# Values estimated by a neural network (not calculations)

* melt-quenched amorphous lead hafnium aluminum oxynitride (Pb0.42Hf0.35Al0.23O0.732N0.488): ML-r²SCAN (remark: a learned potential made the glass) low-frequency dielectric constant 21
* PbFCl-type NdSF(001) covered by cubic calcium telluride (100): ML-r²SCAN+rVV10 with HSE06 band edges (remark: 4f levels left out) valence band lineup (CaTe measured from NdSF) 1.7 eV
* Mg3GeO (Imma), Mg_i diffusion, ion charge: 2, path: the easiest: ML-HSE06 on a learned potential's paths migration barrier Em 0.1 eV
* calcium polonide (CaPo) (Fm-3m), at 300 K: ML-r²SCAN+rVV10 κ_lat without phonon-isotope scattering 9 W m-1 K-1
* junction between Al0.5Ga0.5As0.3125P0.6875 and MgSe0.9375Te0.0625 (substrate: MgS(001)): ML-HSE06 + spin-orbit coupling (remark: this method failed a lab check) conduction band lineup (MgSe0.9375Te0.0625 measured from Al0.5Ga0.5As0.3125P0.6875) 0.1 eV
* Ru5Cu3Al8 (Pm-3m): ML-r²SCAN rigidity modulus 104 GPa
* melt-quenched amorphous bismuth lanthanum oxynitride (Bi0.7La0.3O1.11N0.26): ML-r²SCAN+rVV10 (remark: a learned potential made the glass) E_form -1.8 eV atom⁻¹
* Be3ReO3N2H (Pm): ML-r²SCAN+rVV10 predicted bandgap energy 1.0 eV
* LiYMg2S4 (P2/m): ML-DD-RSH-CAM with spin-orbit coupling predicted bandgap energy 3.6 eV
* VYO4 (P2/c): ML-r²SCAN+U (remark: without LO-TO splitting) highest optical phonon frequency at Γ 858 1/cm
* MgCdGeSe4 (Cmce): ML-r²SCAN electronic contribution to the dielectric constant 6.6
* Li2PtAl3O6 (P6_3/mmc): ML-r²SCAN rigidity modulus 109 GPa
* Tb2Ir2Pb (C2/c): ML-r²SCAN plasma frequency 2.4 eV
* Fr6PbF8 (R-3): ML-PBE0 static dielectric constant ε0 11
* hexagonal LaGa2(0001)/titanium dioxide (100) (P4_2/mnm) junction: ML-r²SCAN+rVV10 (remark: this method failed a lab check) work of separation (WoS) 2.2 J/m²
* GeNb2O7 (Pnna): ML-r²SCAN+rVV10 average lattice thermal conductivity κL at 300 K without isotope scattering (Boltzmann transport equation, r2SCAN) 6 W m-1 K-1